formula & space group & case & method & E$_{vac}$ − E$_{VBM}$ [eV] \\
\hline
(201)-oriented Rb$_{3}$Au$_{2}$TlSb$_{2}$ surface & Pm, No. 6 & from the bulk band edges & ML-hybrid DFT (HSE06) & 3.3 \\